Approximate values from a learned model for real and hypothetical materials (not simulated directly):

[ML-DFT (r2SCAN)] Sr-Mn compound Sr2Mn (space group No. 58): lowest bulk plasmon energy = 6.8 eV
[ML-DFT (r2SCAN)] Gd3Y3Nb2As3O4 (space group No. 99): imaginary part of the interband dielectric function at 1.5 eV = 7.6
[ML-r²SCAN+rVV10] Fm-3m Pt(100) on Pn-3m Cu2O(110): dipole-induced potential shift at the interface = 1.45 eV
[ML-r²SCAN+rVV10] RbLi2Sb (rubidium lithium antimonide) (space group No. 59): negative ratio of transverse to axial strain = 0.245